# Approximate values from a learned model for known or invented materials

Q: What does ML-r2SCAN+SOC give for cesium uranium oxide (Cs4UO5) [I4/m]?
A: The spin-splitting coefficient α_CB is 0.000 eV Å.

Q: What does ML-r2SCAN+SOC give for thallium lead selenide (TlPbSe3) [P-1]?
A: The spin-splitting coefficient α_CB is 0.000 eV Å.

Q: What does ML-r2SCAN+SOC give for RbIrWS4 [Fmm2]?
A: The spin-splitting coefficient α_CB is 0.278 eV Å.

Task: estimate the ML-r2SCAN+SOC result for SrNdCuSe2S [Cmcm].
Answer: spin-splitting coefficient α_CB 0.000 eV Å

Q: What does ML-r2SCAN+SOC give for C12H18Cl2As2O2 [P-1]?
A: The spin-splitting coefficient α_CB is 0.000 eV Å.

Task: estimate the ML-r2SCAN+SOC result for Rb2HgC4O4 [Fd-3m].
Answer: spin-splitting coefficient α_CB 0.000 eV Å

Q: What does ML-r2SCAN+SOC give for Co2AcRb2Fr4H15 [Cmcm]?
A: The spin-splitting coefficient α_CB is 0.000 eV Å.

Task: estimate the ML-r2SCAN+SOC result for Ce2N2Se [I4/mmm].
Answer: spin-splitting coefficient α_CB 0.000 eV Å

Task: estimate the ML-r2SCAN+SOC result for copper magnesium tin selenide (Cu2MgSnSe4) [I-42m].
Answer: spin-splitting coefficient α_CB 0.248 eV Å

Task: estimate the ML-r2SCAN+SOC result for C32H40Cl4P2Pd [P-1].
Answer: spin-splitting coefficient α_CB 0.000 eV Å

Task: estimate the ML-r2SCAN+SOC result for Ag2CsI2Br [Cmcm].
Answer: spin-splitting coefficient α_CB 0.000 eV Å

Task: estimate the ML-r2SCAN+SOC result for sodium magnesium tantalum nitride (NaMg4Ta3N8) [Pmna].
Answer: spin-splitting coefficient α_CB 0.000 eV Å